Surrogate-model predictions

* baddeleyite-type HfO2, complex of the Li interstitial and the Cr interstitial at nearest-neighbour separation: surrogate HSE06 energy gain upon Cr_i(+2) + Li_i(+1) → Cr_i–Li_i(+3) -0.22 eV
* α-Al2O3, B on Al's site next to interstitial Fe: ML-HSE06 (remark: shallow levels aren't counted) ε(+2/+1) measured down from the conduction band edge 4.69 eV